Values estimated by a neural network for materials that may not exist:

Calculations on Zn$_{4}$Te$_{3}$Se (space group R32) with ML-r²SCAN yield a high-frequency dielectric constant ε$_{∞}$ (r2SCAN) of 7.7. With ML-r2SCAN and r2SCAN+rVV10, we obtain for Bi2GeTe4 (space group I-4) an electronic part of the relative permittivity (ε$_{el}$) of 27. With ML-r²SCAN, we obtain for BiLaTeO$_{6}$ (space group P$\bar{3}$1c) an electronic part of the relative permittivity (ε$_{el}$) of 4.6. Calculations on BaCa3Mo4O16 (space group R3) with ML-HSE06 yield an electronic part of the relative permittivity (ε$_{el}$) of 3.3. With ML-HSE06, we obtain for Rb$_{2}$HgZnF$_{6}$ (space group Fm$\bar{3}$m) an electronic part of the relative permittivity (ε$_{el}$) of 2.4. Calculations on C$_{11}$H$_{8}$N$_{2}$ (space group Cc) with ML-HSE06 yield an electronic part of the relative permittivity (ε$_{el}$) of 3.1. Calculations on CsTlSn2Te3 (space group C2) with ML-r²SCAN yield a high-frequency dielectric constant ε$_{∞}$ (r2SCAN) of 11. With ML-r²SCAN, we obtain for SrGa$_{2}$Bi$_{2}$Pb$_{5}$O$_{15}$ (space group P4/mmm) an electronic part of the relative permittivity (ε$_{el}$) of 6.1. Calculations on Ba2LaKZr4O12 (space group I4/mmm) with ML-HSE06 yield an electronic part of the relative permittivity (ε$_{el}$) of 4.1. With ML-HSE06, we obtain for PbThI$_{6}$ (space group R$\bar{3}$) an electronic part of the relative permittivity (ε$_{el}$) of 5.1. With ML-PBEsol+U, we obtain for Ca$_{2}$GeO$_{4}$ (space group Pbca) an electronic part of the relative permittivity (ε$_{el}$) of 3.5. Calculations on SrCrF$_{5}$ (space group C2/c) with ML-HSE06 yield an electronic part of the relative permittivity (ε$_{el}$) of 2.1. With ML-r²SCAN, we obtain for LiInO$_{2}$ (space group P6$_{3}$/mmc) an electronic part of the relative permittivity (ε$_{el}$) of 3.8. Calculations on Mg$_{3}$Al$_{2}$Te$_{6}$Se (space group P2$_{1}$) with ML-HSE06 yield an electronic part of the relative permittivity (ε$_{el}$) of 5.9. Calculations on C24H22N4O6 (space group P-62c) with ML-HSE06 yield an electronic part of the relative permittivity (ε$_{el}$) of 2.9. Calculations on Li$_{4}$PN$_{3}$ (space group Cc) with ML-r²SCAN yield an electronic part of the relative permittivity (ε$_{el}$) of 4.0. Calculations on Sr$_{5}$Sc$_{2}$Ta$_{2}$SiO$_{15}$ (space group P1) with ML-r²SCAN yield a high-frequency dielectric constant ε$_{∞}$ (r2SCAN) of 4.1. Calculations on K2NaMgBr5 (space group Pmn21) with ML-r²SCAN yield a high-frequency dielectric constant ε$_{∞}$ (r2SCAN) of 2.7. With ML-r²SCAN, we obtain for Sm$_{2}$ThS$_{5}$ (space group Pnma) an electronic part of the relative permittivity (ε$_{el}$) of 7.2. With ML-r²SCAN, we obtain for wurtzite-derived CdGeN$_{2}$ a high-frequency dielectric constant ε$_{∞}$ (r2SCAN) of 6.0. Calculations on Hf$_{3}$Zr$_{3}$O$_{14}$ (space group R$\bar{3}$) with ML-r²SCAN yield an electronic part of the relative permittivity (ε$_{el}$) of 4.7. With ML-r²SCAN, we obtain for CdGa$_{4}$P$_{4}$Se (space group R3m) a high-frequency dielectric constant ε$_{∞}$ (r2SCAN) of 9. With ML-r2SCAN and r2SCAN+rVV10, we obtain for K3CdCl5 (space group I4/mcm) an electronic part of the relative permittivity (ε$_{el}$) of 2.6. Calculations on Bi$_{2}$ZnO$_{6}$ (space group P$\bar{3}$1m) with ML-HSE06 yield an electronic part of the relative permittivity (ε$_{el}$) of 5.3. With ML-HSE06, we obtain for K4NiTeO6 (space group P-1) an electronic part of the relative permittivity (ε$_{el}$) of 3.0. Calculations on BaCuNi$_{2}$F$_{8}$ (space group C2) with ML-PBEsol+U yield an electronic part of the relative permittivity (ε$_{el}$) of 2.6. With ML-r2SCANh, we obtain for TlCoNbSe3 (space group P21/m) an electronic part of the relative permittivity (ε$_{el}$) of 12. With ML-HSE06, we obtain for C10H10N8Ni (space group P-1) an electronic part of the relative permittivity (ε$_{el}$) of 2.9. Calculations on NiFeTa$_{4}$O$_{12}$ (space group C2) with ML-r2SCAN+U and HSE06 yield an electronic part of the relative permittivity (ε$_{el}$) of 4.7. With ML-HSE06, we obtain for MgMnSnF6 (space group P21) an electronic part of the relative permittivity (ε$_{el}$) of 2.5. With ML-r2SCAN+U and HSE06, we obtain for Dy$_{2}$FeWO$_{6}$ (space group P1) an electronic part of the relative permittivity (ε$_{el}$) of 4.8. Calculations on Cd14SbSe4SiTe17 (space group P2_1/c) with ML-r²SCAN yield an electronic part of the relative permittivity (ε$_{el}$) of 8.